monoclinic In2SiS5 [P2_1/c] was studied in ML-HSE06, where its birefringence magnitude equals 0.149. Within ML-HSE06, of the electrons alone, at long wavelengths, AgGa(SO4)2 [C2/m] is found to have a birefringence magnitude of 0.033. triclinic VTiSm6SbO15 [P-1] was studied in ML-HSE06, on the structure from r²SCAN, of the electrons alone, at long wavelengths, where its birefringence magnitude equals 0.061. trigonal KGe2Cl5 [P3m1] was studied in ML-r²SCAN and r²SCAN+rVV10, where its birefringence magnitude equals 0.238. Within ML-r²SCAN and r²SCAN+rVV10, orthorhombic CAtKN2 [P2_12_12_1] is found to have a birefringence magnitude of 0.276. monoclinic Bi2Ge3O9 [C2/c] was studied in ML-r²SCANh, of the electrons alone, at long wavelengths, where its birefringence magnitude equals 0.056. Within ML-HSE06, monoclinic ZnV3CaO7 [C2/m] is found to have a birefringence magnitude of 0.496. Within ML-HSE06, LiInVO4 [C2/m] is found to have a birefringence magnitude of 0.181.